A fitted model's guesses for possibly hypothetical materials

SnZn2Se2S (#1); ML-DFT-r2SCAN; shear modulus: 20.6 GPa
IrGa3O6 (#11); ML-DFT-r2SCAN; shear modulus: 72 GPa
PtRuNiTi (#69); ML-DFT-r2SCAN; shear modulus: 120 GPa
Ga3Nd2S5O12F5 (#15); ML-DFT-r2SCAN; shear modulus: 32.6 GPa
Sn3Ga6In2As (#10); ML-DFT-r2SCAN; shear modulus: 16.3 GPa
SnAgSc (#225); ML-DFT-r2SCAN; shear modulus: 38.5 GPa
ordered Ba2Al2Mo0.5W0.5Pd (#8); ML-DFT-r2SCAN; shear modulus: 15.7 GPa
RbPOS2 (Pnna); ML-r²SCAN+rVV10; shear modulus: 8.6 GPa
ScCuSi (P63/mmc); ML-DFT-r2SCAN; shear modulus: 72 GPa
Ga3Ag2 (#164); ML-DFT-r2SCAN; shear modulus: 15.6 GPa
MgLi5SbTe2 (#164); ML-r²SCAN+rVV10; shear modulus: 21.9 GPa
SmHo3S6 (P21/m); ML-DFT-r2SCAN; shear modulus: 38.9 GPa
Ta2Al4ScIn (#123); ML-DFT-r2SCAN; shear modulus: 84 GPa
Ni3Al12Sr (#141); ML-DFT-r2SCAN; shear modulus: 52 GPa
Nb2Mo8Ga (C2/m); ML-DFT-r2SCAN; shear modulus: 97 GPa
AlSr2Ge3 (#156); ML-r²SCAN+D4; shear modulus: 34.0 GPa
Tb5GeSi2 (#63); ML-DFT-PBEsol; shear modulus: 41.6 GPa
FeIr2Ge (P42/mnm); ML-DFT-r2SCAN; shear modulus: 79 GPa
Ca3GeCl2 (#12); ML-r²SCAN+rVV10; shear modulus: 19.3 GPa
Pd3Mn4Ta (#123); ML-DFT-r2SCAN; shear modulus: 62 GPa
Li3GeTeSe2 (#14); ML-r²SCAN+rVV10; shear modulus: 12.5 GPa
MnCo2Pt (Pmmm); ML-DFT-r2SCAN; shear modulus: 84 GPa
ScRbS2 (#194); ML-DFT-r2SCAN; shear modulus: 32.3 GPa
CeN3S4Cl4 (P-1); ML-r²SCAN+rVV10; shear modulus: 7.5 GPa
Sr8Sb4H2O (#1); ML-r²SCAN+rVV10; shear modulus: 24.8 GPa
ordered YAu2In0.5Ga1.5 (#115); ML-DFT-r2SCAN; shear modulus: 27.6 GPa
Co16Cd16OTe31 (#35); ML-DFT-r2SCAN; shear modulus: 16.7 GPa
BaVS2O8 (#182); ML-r²SCAN+U; shear modulus: 27.7 GPa
Nb3LiO3 (#221); ML-DFT-r2SCAN; shear modulus: 130 GPa
Pd3FeLi2 (#65); ML-DFT-r2SCAN; shear modulus: 43.1 GPa
NaCaPO4 (#62); ML-DFT-r2SCAN; shear modulus: 38.8 GPa
La4Ag2N (C2/m); ML-DFT-r2SCAN; shear modulus: 17.6 GPa